Estimates, from a fitted model

Columns: ML-estimated band gap [eV]; ML-estimated formation enthalpy [eV/atom]; ML-estimated volume per atom [Å³]; ML-estimated highest optical mode frequency [meV]
H$_9$OsN$_7$Cl$_{1.8}$Br$_{0.2}$: 2.7 -0.05 10.78 403
Ce$_{0.9}$La$_{0.1}$CO$_3$F: 4.1 -2.96 12.14 173
Cs$_{0.98}$Na$_{0.02}$DyO$_2$: 4.6 -2.98 18.64 61.2
BaPd$_{0.5}$Sr$_{0.5}$I$_4$O$_{12}$: 2.2 -1.00 16.66 103
Tl5.3K0.7CuTe2O10: 2.3 -1.05 17.47 87.8
RbNb2.4Ta0.6Te2O12: 3.5 -2.26 15.20 119
K$_{0.8}$Cs$_{0.2}$NaPrTaO$_5$: 4.5 -2.99 15.50 100
Ga0.15Na3Sn0.85: 0.50 -0.25 29.4 25.0